Mg9V8Cr8O25 (Ama2) by ML-HSE06 => ε_inf 5.42